These calculated values have been blurred a little, so none is exact

| crystal | space group | case | functional | remark | result |
|---|---|---|---|---|---|
| tetragonal SrTiO3 | - | complex of a missing O atom and a vacancy on the Ti site | approximate HSE06 | sensitive to the host's soft mode; the perfect host can distort, which the reference lacks; the host may rearrange around v_O–v_Ti(+1) | +1/-2 level, VBM-referenced 1.44 eV |
| ferroelectric orthorhombic HfO2 | - | La_Hf-Sc_Hf complex | approximate HSE06 | the host may rearrange around La_Hf–Sc_Hf(+1); the host may rearrange around La_Hf–Sc_Hf(0) | transition level above valence band (+1/0) 0.82 eV |
| wurtzite GaN | - | S at a N site beside C replacing a Ga atom | approximate HSE06 | the host may rearrange around C_Ga–S_N(0) | transition level for +1/0 relative to the VBM 3.04 eV |
| anatase TiO2 | I41/amd | Nb on Ti's site next to Y on Ti's site | approximate HSE06 | - | position of the +1/0 level above the VBM 0.96 eV |
| cubic diamond (C) | - | B_C substitutional defect paired with substitutional Si on the C site at nearest-neighbour distance | approximate HSE06 | - | transition level above valence band (+1/0) 0.81 eV |
| rutile SnO2 | - | first-neighbour pair formed by a vacancy left by a missing Sn atom and a vacancy on the O sublattice | approximate HSE06 | v_O–v_Sn can rearrange into a lower defect | transition level above valence band (-1/-2) 1.71 eV |
| θ-Al2O3 | - | H_i defect next to a vacancy on the Al sublattice | approximate HSE06 | - | 0/-1 level, VBM-referenced 0.99 eV |
| zinc-blende GaP | F-43m | Cd_Ga-V_Ga pair | approximate HSE06 | Cd_Ga–v_Ga can rearrange into a lower defect | (-3/-4) level measured from the valence band maximum 1.89 eV |
| hexagonal La2O3 | - | Al on the La sublattice as a nearest neighbour of the N-on-O substitution | approximate HSE06 | Al_La–N_O(+5) may not be converged | transition level above valence band (+5/+4) 1.73 eV |
| monoclinic ZrO2 | - | complex of germanium replacing a zirconium atom and a niobium atom occupying a zirconium site | approximate HSE06 | - | transition level for +2/+1 relative to the VBM 0.76 eV |
| rock-salt MgO | - | complex of the O vacancy and a vacant O site | approximate HSE06 | - | transition level above valence band (+1/0) 3.91 eV |
| SiGe, ordered as zinc blende (the real alloy is random) | - | complex of a vacant Si site and interstitial F | approximate HSE06 | v_Si–F_i(0) can rearrange into a lower defect; v_Si–F_i(-1) can rearrange into a lower defect | 0/-1 charge-state transition energy above the VBM 0.99 eV |
| hafnon (HfSiO4) | - | F on O's site | approximate HSE06 | the host may rearrange around F_O(-1) | transition level above valence band (+1/-1) 5.14 eV |
| wurtzite AlN | - | C substituting for N | approximate HSE06 | - | transition level above valence band (+1/0) 0.91 eV |
| zinc-blende ZnTe | - | P substituting for Te next to a missing Zn atom | approximate HSE06 | P_Te–v_Zn can rearrange into a lower defect | ε(-1/-2) − E_V 0.57 eV |
| crystalline InGaZnO4, with Ga and Zn ordered in rows | - | F_i-H_i complex | approximate HSE06 | F_i–H_i(+2) is lower with its parts further apart; the host may rearrange around F_i–H_i(+2) | transition level above valence band (+2/+1) -0.26 eV |
| HfZrO4 | Pc | Sc-on-Hf substitution paired with substitutional Y on the Hf site at nearest-neighbour distance, an ordered alloy | approximate HSE06 | the host may rearrange around Sc_Hf–Y_Hf(+2); the host may rearrange around Sc_Hf–Y_Hf(+1) | energy of the +2/+1 transition above the valence band top -0.31 eV |
| 3C-SiC | - | substitutional boron on the carbon sublattice | approximate HSE06 | - | transition level above valence band (+1/0) 0.82 eV |
| β-Si3N4 | - | nearest-neighbour configuration of the H_i defect and Si at a site normally held by N | approximate HSE06 | - | +2/0 charge-state transition energy above the VBM 1.41 eV |
| molybdenite (MoS2) | P63/mmc | nearest-neighbour pair of substitutional F on the S site and the N-on-S substitution | approximate HSE06 | - | 0/-1 ionization level above the VBM 0.92 eV |
| Cu2O | Pn-3m | 1NN complex of the Na_Cu substitutional defect with the Mg_Cu substitutional defect | approximate HSE06 | the host may rearrange around Mg_Cu–Na_Cu(-1) | transition level above valence band (+1/-1) 1.2 eV |
| diamond cubic Si | Fd-3m | substitutional Sn on the Si site directly beside a single N atom replacing Si | approximate HSE06 | - | transition level above valence band (0/-1) 0.82 eV |
| bulk 2H-WSe2 | - | N_Se-V_Se pair | approximate HSE06 | - | transition level above valence band (+1/0) 0.8 eV |
| β-Ga2O3 | - | S on O's site next to Zn on Ga's site | approximate HSE06 | - | transition level above valence band (+3/+1) 1.76 eV |